Approximate values: calculated results with some random noise added.

The approximate DFT (r2SCAN) prediction for the E_seg,min of Cr solute in Au at 800 K is about -0.4 eV.
Question: For O solute in Ta at 400 K, what is the E_seg,min in approximate DFT (r2SCAN)? Answer: about -1.42 eV.
The approximate DFT (r2SCAN) number for the E_seg,min of Ru solute in Mo at 650 K is about -1.53 eV.
The table lists the approximate DFT (r2SCAN) E_seg,min for S solute in W at 750 K as about -3.65 eV.
The approximate DFT (r2SCAN) number for the E_seg,min of N solute in Ru at 400 K is -1.9 eV.
Within the approximate DFT (r2SCAN) approximation, the E_seg,min for Ir solute in Pt at 450 K takes the value about -0.1 eV.
For Zn solute in Pd at 900 K, approximate DFT (r2SCAN) gives the E_seg,min as about -0.24 eV.
According to approximate DFT (r2SCAN), the E_seg,min for Hg solute in Al at 500 K equals -0.3 eV.
Question: For Mo solute in Al at 750 K, what is the E_seg,min in approximate DFT (r2SCAN)? Answer: about -0.8 eV.
What does approximate DFT (r2SCAN) give for the E_seg,min of Sr in W at 850 K? -3.3 eV.
For P in Cu at 500 K, the approximate DFT (r2SCAN) E_seg,min is about -0.83 eV.
The short answer is that the approximate DFT (r2SCAN) E_seg,min for B solute in Ta at 550 K is -2.85 eV.
